Surrogate-model predictions

With ML-estimated r²SCAN+rVV10, we obtain for a Li$_{2}$Se (110)/monoclinic Ga$_{2}$O$_{3}$ (100) stack a work of separation of 0.7 J m-2. With ML-estimated r²SCAN+rVV10, we obtain for a Hf$_{3}$Ge (100)/V$_{3}$Sn (100) stack a work of separation of 3.9 J m-2. With ML-estimated r²SCAN+rVV10, we obtain for P63/m Nb3Se4(10-10) on P-3m1 La2O2S(0001) (remark: this method failed a lab check: work of separation) a work of separation of 1.1 J m-2. Calculations on a WB$_{2}$ (0001)/Ba$_{2}$BiSbO$_{6}$ (0001) stack with ML-estimated r²SCAN+rVV10 (remark: this method failed a lab check: work of separation) yield a work of separation of 1.8 J m-2. With ML-estimated r²SCAN+rVV10, we obtain for a SrNbO$_{3}$ (010)/SrGa$_{4}$ (101) stack a work of separation of 1.5 J m-2. Calculations on Fm-3m Pt(100) on C2/m Nb2Se(100) with ML-estimated r²SCAN+rVV10 yield a work of separation of 3.6 J m-2. With ML-estimated r²SCAN+rVV10, we obtain for Pnma CoB(001) on I41/amd YSi2(001) a work of separation of 3.4 J m-2. Calculations on a TaB$_{2}$ (10-11)/YGe (010) stack with ML-estimated r²SCAN+rVV10 yield a work of separation of 2.7 J m-2. Calculations on Fm-3m Ni(100) on Pnma PtSi(011) with ML-estimated r²SCAN+rVV10 yield a work of separation of 3.5 J m-2. Calculations on a NiGe (001)/B$_{6}$O (01-12) stack with ML-estimated r²SCAN+rVV10 (remark: this method failed a lab check: work of separation) yield a work of separation of 2.6 J m-2. Calculations on Au (111) on ilmenite-type ZnTiO$_{3}$ (10−14) with ML-estimated r²SCAN+rVV10 (remark: this method failed a lab check: a work of adhesion's change between two substrates) yield a work of separation of 0.7 J m-2. With ML-estimated r²SCAN+rVV10, we obtain for a NiAs (10-10)/ZrB$_{12}$ (111) stack a work of separation of 2.1 J m-2.